These calculated values have been blurred a little, so none is exact.

When the F–Lu complex (F_i–Lu_Hf) in monoclinic hafnium oxide (remark: Lu_Hf–F_i(0) can rearrange into a lower defect; the host may rearrange around Lu_Hf–F_i(0); Lu_Hf–F_i can rearrange into a lower defect; the host may rearrange around F_i(0); F_i can rearrange into a lower defect) is treated with approximate hybrid DFT (HSE06), the binding energy (neutral defects, energy cost of separating the pair) is 0.7 eV.
Checked the approximate hybrid DFT (HSE06) binding energy (neutral defects, energy cost of separating the pair) for F on O's site next to a vacancy of O in alpha-quartz SiO2 (P3221) (remark: the host may rearrange around F_O(0)) and got 0.1 eV.
Within approximate hybrid DFT (HSE06), the binding energy (neutral defects, energy cost of separating the pair) for the Cu–Y complex (Cu_i–Y_Hf) in m-hafnium oxide comes to 4.81 eV.
The approximate hybrid DFT (HSE06) prediction for the binding energy (neutral defects, energy cost of separating the pair) of Hf on Si's site next to Hf on Si's site in alpha-quartz SiO2 (P3221) is about -0.31 eV.
Based on approximate hybrid DFT (HSE06), the binding energy (neutral defects, energy cost of separating the pair) for the Se–In complex (SeAs–InGa) in ZB gallium arsenide is estimated at 0.20 eV.
This section concerns Al on Si's site next to Ge on Si's site in 4H-SiC (P63mc), whose binding energy (neutral defects, energy cost of separating the pair) in approximate hybrid DFT (HSE06) is 0.3 eV.
The approximate hybrid DFT (HSE06) binding energy (neutral defects, energy cost of separating the pair) for the Sr–N complex (SrZr–NO) in monoclinic zirconia (#14) (remark: N_O–Sr_Zr(0) has rearranged away from the named sites; the host may rearrange around N_O–Sr_Zr(0); the host may rearrange around Sr_Zr(0)) is about 2.49 eV.
The entry for N on C's site next to interstitial H in C (Fd-3m) records the approximate hybrid DFT (HSE06) binding energy (neutral defects, energy cost of separating the pair) as 3.4 eV.
For a vacancy of Ca next to a vacancy of F in CaF2 (Fm-3m) (remark: the host may rearrange around v_Ca(0)), we find the approximate hybrid DFT (HSE06) binding energy (neutral defects, energy cost of separating the pair) to be 7.37 eV.
The entry for the vacancy–Be complex (VGa–BeGa) in beta-gallium oxide (#12) (remark: Be_Ga–v_Ga(0) can rearrange into a lower defect; Be_Ga–v_Ga can rearrange into a lower defect; v_Ga can rearrange into a lower defect) records the approximate hybrid DFT (HSE06) binding energy (neutral defects, energy cost of separating the pair) as 0.58 eV.
Checked the approximate hybrid DFT (HSE06) binding energy (neutral defects, energy cost of separating the pair) for the vacancy–vacancy complex (VSb–VGa) in zinc-blende gallium antimonide (remark: v_Sb can rearrange into a lower defect) and got about 2.16 eV.
Going by approximate hybrid DFT (HSE06), the binding energy (neutral defects, energy cost of separating the pair) for the F–Ga complex (F_i–Ga_Si) in silicon-I should be 1.84 eV.
Here the binding energy (neutral defects, energy cost of separating the pair) for the Sb–N complex (SbSn–NO) in rutile tin dioxide (#136) is given by approximate hybrid DFT (HSE06) as about 1.49 eV.
Using approximate hybrid DFT (HSE06), we find that the binding energy (neutral defects, energy cost of separating the pair) for the Y–Ca complex (YAl–CaAl) in alpha-alumina (#167) is 0.40 eV.
Q: What is the approximate hybrid DFT (HSE06) binding energy (neutral defects, energy cost of separating the pair) for the Li–F complex (LiMg–FO) in magnesium oxide (#225)? A: about 7.10 eV.
The short answer is that the approximate hybrid DFT (HSE06) binding energy (neutral defects, energy cost of separating the pair) for the Mg–Ca complex (MgHf–CaHf) in m-hafnium oxide (remark: the host may rearrange around Ca_Hf–Mg_Hf(0); the host may rearrange around Ca_Hf(0)) is about 0.67 eV.
